Calculated results with some random noise added

GaN in P63mc, As migration by the interstitial mechanism, wurtzite, charge +3; approximate HSE06; migration barrier (within the (0 0 1) plane) 1 eV
4H-SiC in #186, P replacing Si adjacent to Cl replacing C; approximate HSE06 (remark: Cl_C–P_Si(+4) may not be converged); transition level above valence band (+4/+3) 0.17 eV